These calculated values have been blurred a little, so none is exact

Q: What does approximate DFT-HSE06 give for the vacancy-H pair (V_{As}–H_{i}) in cubic GaAs (remark: v_As–H_i can rearrange into a lower defect)?
A: The (2+/0) level's depth below the conduction band minimum is 1.03 eV.

Task: estimate the approximate DFT-HSE06 result for the Mg-N pair (MgB–NB) in h-BN (space group P63/mmc).
Answer: association energy (energy released on pairing) for Mg_{B}⁻ + N_{B}⁰ -> (Mg_{B}-N_{B})⁻ 0.45 eV

Task: estimate the approximate DFT-HSE06 result for the vacancy-vacancy pair (VGe–VSi) in zinc-blende SiGe (alloy in an ordered configuration) (remark: v_Ge–v_Si can rearrange into a lower defect; v_Ge(0) can rearrange into a lower defect).
Answer: association energy (energy released on pairing) for V_{Ge}⁰ + V_{Si}⁺ -> (V_{Ge}-V_{Si})⁺ 1.61 eV

Task: estimate the approximate DFT-HSE06 result for the Mg-Sc pair (MgSi–ScSi) in 4H-SiC.
Answer: (0/-) level relative to the valence band maximum 1.13 eV

Q: What does approximate DFT-HSE06 give for the Al-As pair (AlGe–AsGe) in diamond-cubic Ge (space group Fd-3m)?
A: The association energy (energy released on pairing) for Al_{Ge}⁻ + As_{Ge}⁺ -> (Al_{Ge}-As_{Ge})⁰ is 0.5 eV.

Task: estimate the approximate DFT-HSE06 result for the Au-Cr pair (Au_{Si}–Cr_{i}) in Si-I.
Answer: association energy (energy released on pairing) for E_F = E_v + E_g/2 0.95 eV

Task: estimate the approximate DFT-r2SCAN result for the Zr–vacancy pair moving on the Ga sublattice in wurtzite GaN (space group P63mc) (q=-2).
Answer: migration barrier in all three dimensions 2.64 eV

Task: estimate the approximate DFT-HSE06 result for S on P's site next to a vacancy of P in zinc-blende GaP (space group F-43m) (remark: the host may rearrange around S_P–v_P(0); S_P–v_P can rearrange into a lower defect; v_P can rearrange into a lower defect).
Answer: association energy (energy released on pairing) for S_{P}⁺ + V_{P}⁻ -> (S_{P}-V_{P})⁰ 0.7 eV

Task: estimate the approximate DFT-HSE06 result for the Ge-Ge pair (GeGa–GeGa) in beta-Ga2O3 (space group C2/m) (remark: at or just beyond a band edge in HSE06).
Answer: (2+/0) level relative to the valence band maximum 4.3 eV

Q: What does approximate DFT-HSE06 give for the Se-vacancy pair (SeP–VIn) in zinc-blende InP (space group F-43m) (remark: Se_P–v_In can rearrange into a lower defect; v_In(0) can rearrange into a lower defect; the host may rearrange around v_In(0); v_In can rearrange into a lower defect)?
A: The association energy (energy released on pairing) for neutral pair from neutral constituents is 1.86 eV.

Q: What does approximate DFT-r2SCAN give for He interstitial migration in α-quartz SiO2 (space group P3221) (q=0)?
A: The migration energy along [0 0 1] is 0.26 eV.

Task: estimate the approximate DFT-r2SCAN result for the Ni–vacancy pair moving on the Ti sublattice in rock-salt TiN (space group Fm-3m).
Answer: migration barrier in all three dimensions 2.82 eV

Task: estimate the approximate DFT-r2SCAN result for the In–vacancy pair moving on the Ta sublattice in bcc Ta (space group Im-3m).
Answer: migration barrier in all three dimensions 1.14 eV

Task: estimate the approximate DFT-HSE06 result for the Ca-Cl pair (CaAl–ClO) in α-Al2O3.
Answer: association energy (energy released on pairing) for Ca_{Al}⁰ + Cl_{O}⁺ -> (Ca_{Al}-Cl_{O})⁺ 0.57 eV

Task: estimate the approximate DFT-HSE06 result for the In-N pair (InSn–NO) in rutile SnO2 (remark: In_Sn–N_O(+4) may not be converged; N_O(+4) may not be converged; the host may rearrange around N_O(+4)).
Answer: association energy (energy released on pairing) for In_{Sn}⁰ + N_{O}⁴⁺ -> (In_{Sn}-N_{O})⁴⁺ 3.03 eV

Q: What does approximate DFT-HSE06 give for F on O's site next to F on O's site in rhombohedral LaAlO3 (space group R-3c)?
A: The association energy (energy released on pairing) for neutral pair from neutral constituents is -0.03 eV.

Q: What does approximate DFT-HSE06 give for the Nb-O pair (Nb_{Zr}–O_{i}) in m-ZrO2?
A: The association energy (energy released on pairing) for Nb_{Zr}⁺ + O_{i}⁺ -> (Nb_{Zr}-O_{i})²⁺ is -0.12 eV.

Q: What does approximate DFT-HSE06 give for W on Hf's site next to interstitial O in monoclinic HfO2 (space group P21/c)?
A: The (0/-) level relative to the valence band maximum is 3.2 eV.

Task: estimate the approximate DFT-HSE06 result for the Cl-H pair (Cl_{S}–H_{i}) in 2H-MoS2.
Answer: association energy (energy released on pairing) for E_F = E_v + E_g/2 -0.21 eV

Task: estimate the approximate DFT-HSE06 result for the vacancy-vacancy pair (VZn–VZn) in sphalerite ZnSe (remark: v_Zn–v_Zn(0) can rearrange into a lower defect; the host may rearrange around v_Zn–v_Zn(0); v_Zn–v_Zn can rearrange into a lower defect).
Answer: association energy (energy released on pairing) for neutral pair from neutral constituents 1.51 eV

Q: What does approximate DFT-HSE06 give for the N-N pair (NO–NO) in monoclinic InGaZnO4 (space group P2/m) (alloy in an ordered configuration)?
A: The association energy (energy released on pairing) for N_{O}⁰ + N_{O}⁺ -> (N_{O}-N_{O})⁺ is 1.34 eV.

Task: estimate the approximate DFT-HSE06 result for Sb interstitial migration in rock-salt MgO (space group Fm-3m) (q=-1).
Answer: migration barrier in all three dimensions 0.69 eV

Task: estimate the approximate DFT-r2SCAN result for Al interstitial migration in β-Si3N4 (space group P63/m) (q=+1).
Answer: migration energy along [0 0 1] 0.13 eV

Task: estimate the approximate DFT-r2SCAN result for Hf interstitial migration in ordered zinc-blende InGaAs2 (space group P-4m2) (q=+2).
Answer: E_m in the (0 0 1) plane 1.47 eV

Task: estimate the approximate DFT-HSE06 result for the C-Mg pair (CN–MgAl) in 2H-AlN (remark: C_N–Mg_Al(+4) can rearrange into a lower defect; C_N–Mg_Al(+4) may not be converged; C_N(+4) may not be converged).
Answer: association energy (energy released on pairing) for C_{N}⁴⁺ + Mg_{Al}⁰ -> (C_{N}-Mg_{Al})⁴⁺ 2.71 eV

Task: estimate the approximate DFT-HSE06 result for the N-W pair (NO–WHf) in monoclinic HfZrO4 (space group Pc) (alloy in an ordered configuration) (remark: a level of N_O–W_Hf may be missing).
Answer: association energy (energy released on pairing) for N_{O}⁻ + W_{Hf}⁰ -> (N_{O}-W_{Hf})⁻ 0.58 eV

Q: What does approximate DFT-HSE06 give for the Y-Y pair (YGe–YGe) in alpha-quartz GeO2 (space group P3121) (remark: Y_Ge can rearrange into a lower defect)?
A: The association energy (energy released on pairing) for E_F = E_v + E_g/2 is 0.59 eV.

Task: estimate the approximate DFT-HSE06 result for S on O's site next to a vacancy of Zn in wurtzite ZnO (space group P63mc) (remark: S_O–v_Zn can rearrange into a lower defect).
Answer: (0/2-) level relative to the valence band maximum 1.94 eV

Task: estimate the approximate DFT-HSE06 result for Be on C's site next to a vacancy of C in C (space group Fd-3m).
Answer: association energy (energy released on pairing) for Be_{C}⁰ + V_{C}⁺ -> (Be_{C}-V_{C})⁺ 5.07 eV